# Learned estimates of DFT results for real and hypothetical materials

According to ML-r2SCAN+U and HSE06, triclinic TiTl4Fe3SnO10 in P-1 has a sub-gap reflectivity R of 0.17. According to ML-HSE06 hybrid DFT, orthorhombic RbAs in P212121 has a sub-gap reflectivity R of 0.17. According to ML-HSE06 hybrid DFT, orthorhombic Na2MnS2 in Ibam has a sub-gap reflectivity R of 0.11. At the ML-HSE06 hybrid DFT level, trigonal Ba3Ir2H12 in P-3m1 shows a sub-gap reflectivity R of 0.10. According to ML-r2SCAN and r2SCAN+rVV10, cubic LuCoTe in F-43m has a sub-gap reflectivity R of 0.38. According to ML-HSE06 hybrid DFT, cubic antiperovskite Mg3SbN has a sub-gap reflectivity R of 0.27. At the ML-r2SCAN meta-GGA level, SbHfO4 in P-1 shows a sub-gap reflectivity R of 0.14. According to ML-r2SCAN and HSE06, Cu3Zn2O5 in P1 has a sub-gap reflectivity R of 0.14.